Learned estimates of DFT results.

We ran ML-r2SCAN+rVV10 on trigonal CuScS2 (11-20) grown on olivine-type Ca2GeO4 (010) (remark: this method failed a lab check) and found that its work of separation is 1.2 J/m².
When an InGaAs (In content 56.25%)/AlAsSb (Sb content 37.5%) heterostructure on a (001) InAs0.625P0.375 substrate is calculated with ML-HSE06 with spin–orbit coupling (remark: this method failed a lab check), the hole barrier from the first layer into the second is 0.1 eV.
When cubic Ti2C (111) on top of half-Heusler YNiSb (100) is calculated with ML-r2SCAN+rVV10 with HSE06 band edges (remark: this method failed a lab check), the electron barrier is 0.2 eV.
When orthorhombic FeRhMoO6 (space group Pna21, no. 33) is calculated with ML-HSE06 hybrid DFT, the estimated band gap is 1.9 eV.
We ran ML-DD-RSH-CAM on chlorine at the sulfur position (Cl_S) in trigonal Pd3P2S8 (space group P-3m1, no. 164) (remark: further charges may be stable) and found that its transition level above valence band (0/-1) is 2.6 eV.
When amorphous Zn40In31Si29 oxide is calculated with ML-r2SCAN+rVV10 (remark: a learned potential made the glass), the Young's modulus is 89 GPa.
We ran ML-r2SCAN with hybrid band edges on the WSe2 monolayer–HfO2 interface (remark: a learned potential made the glass; this method failed a lab check) and found that its electron barrier is 1.5 eV.
When orthorhombic C2HN3PbS (space group Pbca, no. 61) is calculated with ML-r2SCAN+rVV10, the estimated band gap is 2.7 eV.